Q: What does ML-r2SCAN+U give for CoZrMoO6 in P-1, #2?
A: The saturation magnetic polarisation Js is 0.001 T.

Q: What does ML-r2SCAN+rVV10 give for CsInBr4 in I4mm, #107?
A: The atomisation energy per atom is 2.92 eV atom⁻¹.

Q: What does ML-r2SCAN+U shifted to the HSE06 gap give for β-CoB4O7?
A: The Vd is 79.

Task: estimate the ML-r2SCAN result for RhPd2InB in P4/mmm, #123.
Answer: estimated E_gap with SO coupling 0.00 eV

Q: What does ML-r2SCAN+U give for GaVO3 in C2/c, #15?
A: The maximum spin moment within an atomic sphere is 1.53 μ_B.

Q: What does ML-r2SCAN+rVV10 and r2SCAN give for Be4As2Te in I-4m2, #119?
A: The polaron effective mass m*p (electron) is 0.315 m_0.

Task: estimate the ML-r2SCAN+rVV10 result for Sn4AlTe2 in Cmcm, #63.
Answer: real part ε1 of the complex permittivity for 633 nm light 0.5

Task: estimate the ML-r2SCAN+U and HSE06 result for ZrVO4 in P2/c.
Answer: maximum IR mode intensity 1573 km/mol